Output of a DFT surrogate for materials that may not exist

We ran ML-r²SCAN on Al5Fe2Co2Mo2Ru3 (#123) and found that its lowest bulk plasmon energy is 20.6 eV.